Surrogate-model predictions

Formula  Method  Remark  Work of separation [J/m^2]
Fm-3m K2PtCl6(100) on P-31m Li2ZrF6(10-10)  ML-r2SCAN+rVV10  -  0.22
tetragonal HfH2(101)/rhombohedral CaPtF6(01-12)  ML-r2SCAN+rVV10  this method failed a lab check: work of separation  2.93
hexagonal Ti(0001)/tetragonal CoGa3(111)  ML-r2SCAN+rVV10  -  3.79
cubic TaN(100)/orthorhombic V2B3(111)  ML-r2SCAN+rVV10  -  2.87
cubic CoCr2O4(100)/tetragonal MgSiAs2(101)  ML-r2SCAN+rVV10  -  2.25
Pbca ZnSb(100) on P4/nmm NdOCl(001)  ML-r2SCAN+rVV10  -  0.28
cubic YB6(110)/cubic NbO(100)  ML-r2SCAN+rVV10  -  3.58
Al(111)/Ta3N5(110)  ML-r2SCAN+rVV10  this method failed its lab check  1.3
Pm-3m AuZn(110) on P-4m2 AlGaAs2(112) [zincblende (110)]  ML-r2SCAN+rVV10  this method failed a lab check: work of separation  1.44
I4/mmm TiGa3(101) on Fm-3m PtIn2(111)  ML-r2SCAN+rVV10  -  1.88
Pm-3m LaPb3(110) on Pm-3m HoRh(110)  ML-r2SCAN+rVV10  -  2.07
tetragonal CuAl2(101)/cubic FeRh(100)  ML-r2SCAN+rVV10  -  3.42
α-W(111)/cubic ScAl3(111)  ML-r2SCAN+rVV10  -  3.73
orthorhombic KAuO2(011)/orthorhombic BiNbO4(010)  ML-r2SCAN+rVV10  -  0.5
Pm-3m RuAl(111) on Fm-3m Ni(111)  ML-r2SCAN+rVV10  -  4.28
tetragonal WSi2(110)/triclinic Bi4O7(010)  ML-r2SCAN+rVV10  this method failed a lab check: work of separation  1.15